Output of a DFT surrogate for possibly hypothetical materials:

Task: estimate the ML-r2SCAN with hybrid band edges result for a-Ga₀.₆P₀.₄Se₁.₉ on top of WSe₂ monolayer (remark: a learned potential made the glass; this method failed a lab check).
Answer: conduction-band offset ΔEc (Ga₀.₆P₀.₄Se₁.₉ minus WSe₂) 0.67 eV

Q: What does ML-r2SCAN+rVV10 with HSE06 band edges give for the Yb(110)/PoO₂(111) contact (remark: this method failed a lab check)?
A: The barrier height ΦBn is -0.22 eV.